{"formula": "Al (111) [Fm3̄m] deposited on TaRu (111) [P4/mmm]", "xc": "ML-r²SCAN+rVV10", "junction contact potential [eV]": -0.44}
{"formula": "Pmmn Cu3Sn(100) on Pnma Cr3C(010)", "xc": "ML-r²SCAN+rVV10", "junction contact potential [eV]": 0.09}
{"formula": "Ni₂B (101) [I4/mcm] deposited on ErAs (100) [Fm3̄m]", "xc": "ML-r²SCAN+rVV10", "junction contact potential [eV]": 0.95}
{"formula": "TiC (100) [Fm3̄m] deposited on Ta (110) [Im3̄m], coincidence cell 4", "xc": "ML-r²SCAN+rVV10", "junction contact potential [eV]": -0.36}
{"formula": "Nb₃Te₄ (101̄0) [P6₃/m] deposited on Mo₃Te₄ (101̄1) [R3̄], coincidence cell 2", "xc": "ML-r²SCAN+rVV10", "junction contact potential [eV]": -1.41}
{"formula": "Cr₂AlC (0001) [P6₃/mmc] deposited on V₃S (110) [I4̄2m]", "xc": "ML-r²SCAN+rVV10", "junction contact potential [eV]": 1.06}
{"formula": "Mo₂N (101) [I4₁/amd] deposited on CuAu (001) [P4/mmm]", "xc": "ML-r²SCAN+rVV10", "junction contact potential [eV]": -0.61}
{"formula": "Pt (110) [Fm3̄m] deposited on PtSb (101̄0) [P6₃/mmc]", "xc": "ML-r²SCAN+rVV10", "junction contact potential [eV]": 0.80}
{"formula": "Pm-3m ScAl3(100) on P63/mmc Lu(10-11)", "xc": "ML-r²SCAN+rVV10", "junction contact potential [eV]": 0.93}
{"formula": "PdCoO₂ (011̄2) [R3̄m] deposited on YRh₂ (111) [Fd3̄m]", "xc": "ML-r²SCAN+rVV10", "junction contact potential [eV]": 1.84}
{"formula": "MgCu₂ (111) [Fd3̄m] deposited on Nb₃B₂ (111) [P4/mbm]", "xc": "ML-r²SCAN+rVV10", "junction contact potential [eV]": 0.20}
{"formula": "P63/mmc NiSb(10-10) on Pm-3m YMg(100)", "xc": "ML-r²SCAN+rVV10", "junction contact potential [eV]": 1.79}
{"formula": "C2/c Ta6S(100) on Cmcm TiSi2(010)", "xc": "ML-r²SCAN+rVV10", "junction contact potential [eV]": -1.09}
{"formula": "P63/mmc La(0001) on Fd-3m LuRh2(110)", "xc": "ML-r²SCAN+rVV10", "junction contact potential [eV]": -1.06}
{"formula": "YPt₃ (111) [Pm3̄m] deposited on NbIr (101) [P4/mmm]", "xc": "ML-r²SCAN+rVV10", "junction contact potential [eV]": 0.00}
{"formula": "Au (111) [Fm3̄m] deposited on Mo₃B₂ (100) [P4/mbm]", "xc": "ML-r²SCAN+rVV10", "junction contact potential [eV]": 0.96}